amorphous Mo65B35 oxide by ML-r2SCAN+rVV10 (remark: a learned potential made the glass) => formation energy -2.3 eV atom⁻¹
glassy Si$_{0.57}$Al$_{0.22}$B$_{0.21}$O$_{0.456}$N$_{0.886}$ by ML-r2SCAN+rVV10 (remark: a learned potential made the glass) => formation energy -1.6 eV atom⁻¹
glassy Sb$_{34}$In$_{7}$Sn$_{27}$Se$_{32}$ by ML-r2SCAN+rVV10 (remark: a learned potential made the glass) => formation energy -0.1 eV atom⁻¹
glassy 60.5ZrO$_{2}$–17.3HfO$_{2}$–8.1La$_{2}$O$_{3}$–14.1SiO$_{2}$ (mol%) by ML-r2SCAN+rVV10 (remark: a learned potential made the glass) => formation energy -3.6 eV atom⁻¹